Machine-learned estimates follow: all values approximate what the named method would give, and none is a calculation or measurement. Some random noise has been added.

The total vacancy-dopant binding energy for a dopant-vacancy complex of composition In2SV in diamond cubic Si (Fd-3m) (remark: all defects neutral), according to ML-estimated HSE06 hybrid DFT, is 6.5 eV.
For the gold interstitial held at a dopant-vacancy complex of composition Ga3V in diamond cubic Si (Fd-3m), the interstitial binding energy (relative to the existing neutral cluster and a distant neutral interstitial, positive if bound) at the ML-estimated HSE06 hybrid DFT level of theory is 4.41 eV.
In the case of Cu on Ge's site next to Li on Ge's site in diamond-cubic Ge (Fd-3m), the binding energy (positive if they attract) (between neutral defects) from ML-estimated HSE06 hybrid DFT is 1.54 eV.
In this work, the interstitial trapping energy for the defect in diamond cubic Si (Fd-3m) made by adding the titanium interstitial to a dopant-vacancy complex of composition Te2V (remark: all defects neutral) at the ML-estimated HSE06 hybrid DFT level is 1.7 eV.
For an extra tungsten atom between lattice sites held at the vacancy-dopant cluster Si4V in Ge (germanium), the interstitial trapping energy (energy before capture minus energy after, neutral charge states throughout) at the ML-estimated HSE06 hybrid DFT level of theory is 4.1 eV.
